Machine-learning estimates, not calculations

- 4H-SiC, V_Si defect immediately neighbouring Na at an interstitial site: surrogate HSE06 binding energy (positive if they attract) (Fermi level at the conduction band's bottom) 3.96 eV
- alpha-quartz SiO2, Li on Si's site next to interstitial N: ML-estimated HSE06 (remark: shallow levels aren't counted) thermodynamic charge transition level (-1/-2) from the valence band 4.54 eV
- Hf0.5Zr0.5O2 in hafnia's polar orthorhombic form, with Hf and Zr in alternate (001) planes, single Mn atom replacing Hf and the H_i defect side by side: ML-HSE06 (remark: shallow levels aren't counted) ε(+3/+2) − E_V 0.46 eV
- hafnon (HfSiO4), La on Hf's site next to Ni on Si's site: surrogate HSE06 (remark: shallow levels aren't counted) transition level above valence band (+2/+1) 0.08 eV
- zinc-blende InP (F-43m), interstitial copper beside arsenic in place of one indium atom: ML-predicted HSE06 (remark: shallow levels aren't counted) transition level above valence band (+2/+1) 0.24 eV
- alpha-quartz GeO2, nearest-neighbour configuration of Sc at a site normally held by Ge and Al on the Ge sublattice: ML-HSE06 binding energy for E_F pinned at the host's own trapped hole's level 0.72 eV
- β-Ga2O3 (C2/m), extra, interstitial Cr atom beside a Ti atom occupying a Ga site: ML-estimated HSE06 (remark: shallow levels aren't counted) transition level for +3/+2 relative to the VBM 2.42 eV
- silicon, interstitially diffusing Zr carrying total charge 0: ML-predicted r2SCAN kinetic barrier to long-range diffusion 2.2 eV
- InGaZnO4 (P2/m), Be_In-Cd_Zn complex, an ordered alloy: ML-estimated HSE06 (remark: shallow levels aren't counted) +2/+1 charge-state transition energy above the VBM 0.09 eV
- polar orthorhombic HfO2, Ca on Hf's site next to interstitial N: estimated HSE06 charge-conserving binding energy for Ca_Hf(0) + N_i(+2) → Ca_Hf–N_i(+2) 1.71 eV
- θ-Al2O3, nearest-neighbour configuration of an interstitial Be atom and As on the O sublattice: ML-predicted HSE06 charge-conserving binding energy for As_O(0) + Be_i(+2) → As_O–Be_i(+2) 0.43 eV
- bixbyite In2O3, Se on O's site next to Si on O's site: surrogate HSE06 (remark: shallow levels aren't counted) +6/+4 level, VBM-referenced 0.98 eV